Rb3Tl3Hg6Te4Se8 in P21 | ML-r2SCAN and r2SCAN+rVV10 | static dielectric constant ε_0: 18.8
AlLiN₂Sr in P4₂/mmc, no. 131 | ML-PBEsol | static dielectric constant ε_0: 17.2
zinc metavanadate in Pmn2₁, no. 31 | ML-r2SCAN | static dielectric constant ε_0: 30.3
LiBaLuO3 in Cmcm | ML-r2SCAN | static dielectric constant ε_0: 18.9
lithium niobate in P-1, no. 2 | ML-r2SCAN | static dielectric constant ε_0: 13.0
B₄Cd₄O₁₇Pu₂Ti₂ in P2₁/c, no. 14 | ML-r2SCAN | static dielectric constant ε_0: 18.9
Gd2Zn3W2O12 in Cc | ML-r2SCAN, with HSE06's ε∞ | static dielectric constant ε_0: 30.7
TlLiSnSe3 in Cmcm | ML-r2SCAN and r2SCAN+rVV10 | static dielectric constant ε_0: 31.5
Ag₃NbSTe₃ in R3m, no. 160 | ML-r2SCAN | static dielectric constant ε_0: 7.0
C₁₈H₁₄N₂O in C2/c, no. 15 | ML-PBE0 | static dielectric constant ε_0: 3.83
AsO₃Rb in P6₃, no. 173 | ML-r2SCAN, with HSE06's ε∞ | static dielectric constant ε_0: 5.80
La₂PbSe₄ in I-42d, no. 122 | ML-r2SCAN and r2SCAN+rVV10 | static dielectric constant ε_0: 42.5
zinc metastannate in P2₁/c, no. 14 | ML-r2SCANh | static dielectric constant ε_0: 14.9
B₂Ca₃O₁₅Pb₆ in P-1, no. 2 | ML-r2SCAN | static dielectric constant ε_0: 19.0
FeMoO₃ in P-1, no. 2 | ML-r2SCAN+U and HSE06 | static dielectric constant ε_0: 17.5
antimony sulfobromide in Pnma, no. 62 | ML-r2SCAN and r2SCAN+rVV10 | static dielectric constant ε_0: 58.9